Sc2W3C5 (space group Cmmm, No. 65) was studied in ML-r²SCAN, where its reflectivity (550 nm) equals 44.6 %.
Within ML-r²SCAN, CaRh9Cu2 (space group P4/mmm, No. 123) is found to have a reflectivity (550 nm) of 73.9 %.
MnFe(BSe3)2 (space group R-3, No. 148) was studied in ML-r2SCAN+U, where its reflectivity (550 nm) equals 31.5 %.
YMnCu (space group Cmcm, No. 63) was studied in ML-r²SCAN, where its reflectivity (550 nm) equals 52.4 %.
Within ML-r²SCAN, HfPt4Pd2Ga (space group P4/mmm, No. 123) is found to have a reflectivity (550 nm) of 58.3 %.
BaMg2ZnGa (space group P4/mmm, No. 123) was studied in ML-r²SCAN, where its reflectivity (550 nm) equals 58.2 %.
Within ML-r²SCAN, ordered CaGa0.25Al0.75 (space group Pmm2, No. 25) is found to have a reflectivity (550 nm) of 56.9 %.
Within ML-r²SCAN, LiY4Zn3 (space group I4/mmm, No. 139) is found to have a reflectivity (550 nm) of 48.6 %.
Within ML-r²SCAN, La5Hf3 (space group P4/mmm) is found to have a reflectivity (550 nm) of 64.9 %.
Within ML-r²SCAN, Au2Ga3Si2 (space group C222, No. 21) is found to have a reflectivity (550 nm) of 62.8 %.
BaMg3Ga3Sn6 (space group C222, No. 21) was studied in ML-r²SCAN, where its reflectivity (550 nm) equals 71.4 %.
Ni3Mn2Fe (space group P-3, No. 147) was studied in ML-r²SCAN, where its reflectivity (550 nm) equals 54.0 %.